Properties predicted by machine learning for known or invented materials (not calculations)

According to ML-r2SCAN+rVV10 with HSE06 band edges, AlGaAs2 (001) [zincblende (100)] deposited on Ba2PCl (0001) has a valence band offset ΔE_v (positive if lower in the substrate) of -0.3 eV.
At the ML-r2SCAN+rVV10 with HSE06 band edges level, ThS2 (001) deposited on ZnAl2Se4 (100) shows a valence band offset ΔE_v (positive if lower in the substrate) of 1.5 eV.
According to ML-r2SCAN+rVV10 with HSE06 band edges, WSe2 (0001) deposited on InP (111)A, fit 2 has a valence band offset ΔE_v (positive if lower in the substrate) of -0.4 eV.
At the ML-r2SCAN+rVV10 with HSE06 band edges level, Pna21 CdP2(010) on P42/mnm SnO2(100) shows a valence band offset ΔE_v (positive if lower in the substrate) of 2.8 eV.
At the ML-r2SCAN+rVV10 with HSE06 band edges level, PbSe (100) deposited on CaCrO4 (100) shows a valence band offset ΔE_v (positive if lower in the substrate) of 3.5 eV.
At the ML-r2SCAN+rVV10 with HSE06 band edges level, RbF (100) deposited on Cu2ZnGeTe4 (001) shows a valence band offset ΔE_v (positive if lower in the substrate) of -4.2 eV.
At the ML-r2SCAN+rVV10 with HSE06 band edges level, Fm-3m LiH(100) on F-43m ZnSe(100), fit 2 shows a valence band offset ΔE_v (positive if lower in the substrate) of -0.7 eV.
According to ML-r2SCAN+rVV10 with HSE06 band edges, ZnCl2 (100) deposited on SbI3 (0001) has a valence band offset ΔE_v (positive if lower in the substrate) of -1.5 eV.
According to ML-r2SCAN+rVV10 with HSE06 band edges, ZnF2 (101) deposited on NbBO4 (110) has a valence band offset ΔE_v (positive if lower in the substrate) of -1.5 eV.
At the ML-r2SCAN+rVV10 with HSE06 band edges level, Na2PtO2 (011) deposited on cubic GeTe (111) shows a valence band offset ΔE_v (positive if lower in the substrate) of -1.0 eV.
According to ML-r2SCAN+rVV10 with HSE06 band edges, ScAlN2 (010) [wurtzite (10-10)] deposited on Cu2HgSiS4 (110) has a valence band offset ΔE_v (positive if lower in the substrate) of -0.6 eV.
At the ML-r2SCAN+rVV10 with HSE06 band edges level, ScAuSn (100) deposited on BaHBr (101), fit 4 shows a valence band offset ΔE_v (positive if lower in the substrate) of 3.3 eV.
At the ML-r2SCAN+rVV10 with HSE06 band edges level, F-43m BAs(110) on I-42d CuGaSe2(110) shows a valence band offset ΔE_v (positive if lower in the substrate) of 0.5 eV.
At the ML-r2SCAN+rVV10 with HSE06 band edges level, MgTi2O5 (001) deposited on monoclinic BiVO4 (010) shows a valence band offset ΔE_v (positive if lower in the substrate) of -0.2 eV.
According to ML-r2SCAN+rVV10 with HSE06 band edges, PbZrO3 (100) deposited on ZnSiAs2 (110) has a valence band offset ΔE_v (positive if lower in the substrate) of -0.9 eV.
At the ML-r2SCAN+rVV10 with HSE06 band edges level, LiI (110) deposited on GaAs (110) shows a valence band offset ΔE_v (positive if lower in the substrate) of -1.7 eV.